| Crystal | Symmetry | Case | Theory | Result |
|---|---|---|---|---|
| monoclinic Ca6PdO8 | Pm | temperature: 300 | ML-r²SCAN | mean lattice thermal conductivity with one isotope of each element at 300 K by the Boltzmann equation in r2SCAN 7.0 W/(m K) |
| cubic Cs2HfZnSnPt | F-43m | at 300 K | ML-r²SCAN | isotopically pure lattice thermal conductivity 0.82 W/(m K) |